Approximate values: calculated results with some random noise added.

Estimated partition energy ΔE$_{part}$ (Si$_{0.5}$Ge$_{0.5}$ − Si) for Li as an interstitial at the interface of Si0.5Ge0.5 on Si(110) (1.19×10¹⁴ per cm²) (remark: the alloy is an ordered stand-in) (approximate DFT (r2SCAN)): -0.2 eV.
Approximate HSE06 with spin–orbit coupling predicts the valence band discontinuity ΔE$_{v}$ (positive if higher in AlAs$_{0.625}$P$_{0.375}$) for the AlAs$_{1-x}$P$_{x}$ (x = 0.375)–In$_{0.4375}$Al$_{0.1875}$Ga$_{0.375}$P heterointerface on GaAs(001) to be about -0.15 eV.
System: the $\mathrm{N_{O}}$–$\mathrm{N_{O}}$ center in rutile tin(IV) oxide (#136); functional: approximate hybrid DFT (HSE06); binding energy E$_{b}$ (neutral pair from neutral constituents, energy released on pairing): about -0.1 eV.
This section concerns B on Si's site next to P on Si's site in β-Si3N4 (P63/m) (remark: some electrons of B_Si–P_Si(-4) may be the host's own; B_Si–P_Si(-4) may not be converged), whose (2−/4−) transition level above the valence band in approximate PBE0 is 5.7 eV.
Here the ΔE$_{seg}$ (bulk reference) for substitutional B on Si site 2 of plane 5, with 4 Si nearest neighbors, in sample 10 of an amorphous Ti$_{0.50}$Si$_{0.50}$ contact to Si is given by approximate r²SCAN (VASP, unrelaxed, k points: 4) as about -0.36 eV.
For largely disordered HfIr deposited on a-Al$_{2}$O$_{3}$ (remark: a learned potential made the glass), the W$_{sep}$ (unrelaxed) at the approximate DFT (r2SCAN) level of theory is about 4.67 J m-2.
Q: What is the approximate hybrid DFT (HSE06) 3D migration energy barrier E$_{m}$ for migration of the $\mathrm{S_{O}}$–$\mathrm{Vac_{O}}$ pair in magnesium monoxide (#225, rock-salt, neutral)? A: about 4.82 eV.
Note that the approximate r²SCAN+rVV10 with HSE06 band edges electron barrier height for R-3m Bi(01-12) on Immm Li2PdO2(011) (remark: this method failed a lab check: a barrier's change between two metals on one substrate) is about 1.7 eV.
Our approximate DFT (r2SCAN) estimate of the energy difference, interstitial in the Ge interior minus principal interface site for the Cu interstitial at the interface between Si$_{0.5}$Ge$_{0.5}$ and the Ge(001) substrate (1.55×10¹⁴ atoms/cm²) (remark: another sort of site lies lower; the alloy is an ordered stand-in) is 0.44 eV.
This section concerns migration of the aluminum interstitial in disilicon dinitride oxide (#36, orthorhombic, +3 charge state), whose (1 0 0) in-plane migration barrier (upper bound) in approximate DFT (r2SCAN) is about 3.64 eV.
